| formula | method | remark | result |
|---|---|---|---|
| GdSi/O-terminated diamond(100) interface | ML-r2SCAN meta-GGA | - | interfacial energy σ -3.95 J/m² |
| interface of GaSb with Al0.125In0.875As, pseudomorphic on InP(001) | ML-HSE06 + spin-orbit coupling | this method failed a lab check | valence band step from In0.875Al0.125As to GaSb 0.81 eV |